Rough figures, taken from calculations and perturbed at random

The Ca_Hf-Ca_Hf pair in monoclinic HfO2 (P21/c) was studied in approximate HSE06 (remark: the host may rearrange around Ca_Hf–Ca_Hf(-2)), where its distance of the -2/-4 level below the conduction band equals 4.21 eV.